Approximate values: calculated results with some random noise added.

Within the approximate r²SCAN approximation, the binding energy of the complex (Ga_{Sn}[−1] + Ta_{Sn}[+1] ⇌ (Ga_{Sn}-Ta_{Sn})[0], > 0 is attractive) for Ga on Sn's site next to Ta on Sn's site in rutile SnO2 (P42/mnm) takes the value about 0.89 eV.
We consider Na at an interstitial site adjacent to substitutional Ga on the Si site (Na_{i}–Ga_{Si}) in alpha-quartz SiO2 (remark: the host may rearrange around Ga_Si–Na_i(-2); Ga_Si–Na_i(-2) may not be converged; some electrons of Ga_Si–Na_i(-2) may be the host's own; the host may rearrange around Na_i(-1)), for which the approximate HSE binding energy of the complex (Ga_{Si}[−1] + Na_{i}[−1] ⇌ (Ga_{Si}-Na_{i})[−2], > 0 is attractive) is about 0.7 eV.
Our approximate HSE estimate of the binding energy of the complex (n-type limit, EF = Ec, > 0 is attractive) for H at an interstitial site adjacent to substitutional Sr on the La site (H_{i}–Sr_{La}) in A-type La2O3 is about -0.06 eV.
Question: For substitutional Be on the Si site adjacent to substitutional Be on the Si site (Be_{Si}–Be_{Si}) in 4H-SiC (remark: Be_Si–Be_Si can rearrange into a lower defect), what is the binding energy of the complex (Be_{Si}[−1] + Be_{Si}[−1] ⇌ (Be_{Si}-Be_{Si})[−2], > 0 is attractive) in approximate HSE? Answer: 0.06 eV.
For a system consisting of a phosphorus–gallium divacancy (V_{P}–V_{Ga}) in GaP (remark: v_Ga can rearrange into a lower defect; v_P can rearrange into a lower defect), the approximate HSE binding energy of the complex (EF = Ev + Eg/2, > 0 is attractive) is about 2.5 eV.
The entry for H at an interstitial site adjacent to substitutional Ge on the Si site (H_{i}–Ge_{Si}) in beta-Si3N4 (remark: some electrons of Ge_Si–H_i(-3) may be the host's own) records the approximate r²SCAN binding energy of the complex (Ge_{Si}[−2] + H_{i}[−1] ⇌ (Ge_{Si}-H_{i})[−3], > 0 is attractive) as about -0.7 eV.
For O on S's site next to interstitial H in 2H-MoS2 (P63/mmc), the approximate HSE binding energy of the complex (O_{S}[0] + H_{i}[0] ⇌ (O_{S}-H_{i})[0], > 0 is attractive) is 1.0 eV.
Approximate HSE predicts the binding energy of the complex (EF = Ev + Eg/2, > 0 is attractive) for B on Si's site next to C on Si's site in diamond cubic Si (Fd-3m) to be about -0.6 eV.
At the approximate r²SCAN level, the binding energy of the complex (As_{Si}[−1] + Ge_{Si}[0] ⇌ (As_{Si}-Ge_{Si})[−1], > 0 is attractive) for As on Si's site next to Ge on Si's site in alpha-quartz SiO2 (P3221) is about 0.15 eV.
Our approximate HSE estimate of the binding energy of the complex (Lu_{Hf}[−1] + N_{O}[+4] ⇌ (Lu_{Hf}-N_{O})[+3], > 0 is attractive) for Lu on Hf's site next to N on O's site in monoclinic HfO2 (P21/c) (remark: the host may rearrange around Lu_Hf–N_O(+3)) is 0.85 eV.
Going by approximate HSE, the binding energy of the complex (n-type limit, EF = Ec, > 0 is attractive) for substitutional Ca on the Zr site adjacent to substitutional C on the O site (Ca_{Zr}–C_{O}) in baddeleyite (ZrO2) should be -1.2 eV.
The binding energy of the complex (O_{N}[+1] + H_{i}[0] ⇌ (O_{N}-H_{i})[+1], > 0 is attractive) that approximate HSE assigns to O on N's site next to interstitial H in h-BN (P63/mmc) is about 0.93 eV.
In approximate PBE0, the binding energy of the complex (Cl_{O}[+3] + Nb_{Zr}[+1] ⇌ (Cl_{O}-Nb_{Zr})[+4], > 0 is attractive) associated with substitutional Nb on the Zr site adjacent to substitutional Cl on the O site (Nb_{Zr}–Cl_{O}) in baddeleyite (ZrO2) (remark: the host may rearrange around Cl_O(+3)) is about -0.96 eV.
Applied to a Ga monovacancy adjacent to substitutional Mg on the Ga site (V_{Ga}–Mg_{Ga}) in GaAs (remark: Mg_Ga–v_Ga can rearrange into a lower defect; v_Ga can rearrange into a lower defect), approximate r²SCAN gives the binding energy of the complex (Mg_{Ga}[−1] + V_{Ga}[−2] ⇌ (Mg_{Ga}-V_{Ga})[−3], > 0 is attractive) as -0.5 eV.
